Formula; Symmetry; Case; Functional; Remark; Result
film of MoSi3 on a-HfO2; -; -; ML-r²SCAN; a learned potential made the glass; unrelaxed W_ad 1.72 J/m2
film of CuTi on a-HfSiO4; -; -; ML-r²SCAN; "a learned potential made the glass; this method failed a lab check"; effective work function 4.00 eV
tetragonal ThSiS4; I-42d; neutral vacancy on the sulfur sublattice, S-rich growth conditions; ML-r²SCAN; -; defect formation energy 2.66 eV
trigonal Zr3Hf8N7; P-3m1; -; ML-r²SCAN; -; electrical resistivity at 300 K 50 micro-ohm cm
cubic LaAlRhAu; I-43m; -; ML-r²SCAN; -; estimated band gap 0.00 eV
orthorhombic ordered Sr0.25Ca0.75Se(201) slab; Cmmm; from the bulk band edges; ML-r2SCAN+rVV10; -; valence band maximum below the vacuum level 4.84 eV
interface of LaGaO3 with Sr0.5Pb0.5TiO3, strained to SrTiO3 (001); -; -; an ML model of a dielectric-dependent hybrid + SOC; this method failed a lab check; E_c(second layer) - E_c(first layer) -2.10 eV
non-crystalline Ge16As6Te78 (at.%); -; -; ML-r2SCAN+rVV10; a learned potential made the glass; formation energy 0.09 eV per atom
triclinic K14Pb17O24(01-1) slab; P1; -; ML-r²SCAN; -; surface energy σ 0.35 J/m2
Mg16TiMn2GeW4; Cmmm; -; ML-r²SCAN; -; free-carrier plasma frequency 2.75 eV
rhombohedral FrKAl2Cl8; R-3; -; ML-HSE06; -; estimated band gap 6.87 eV
MoSSe monolayer (Se side down) contacted by In(101); -; -; ML-r2SCAN+rVV10; -; work per unit area to rigidly separate the interface 0.44 J/m2
interface of CdMgTe (Cd content 6.25%) with CdMgTe (Cd content 81.25%), strained to Cd0.0625Mg0.9375Te (001); -; -; ML-HSE06 + SOC; this method failed a lab check; E_v(first layer) - E_v(second layer) -0.54 eV
non-crystalline Sb23Te12Se65 (at.%); -; -; ML-r2SCAN+D3; a learned potential made the glass; estimated electronic gap not counting tail states 1.02 eV
trigonal SrSiTeO6(11-20) slab; P312; from the bulk band edges; ML-r²SCAN; -; valence band maximum below the vacuum level 8.03 eV
monolayer GaTe on Bi(01-12); -; -; ML-r2SCAN+rVV10 with HSE06 band edges; this method failed a lab check; n-type barrier height 0.59 eV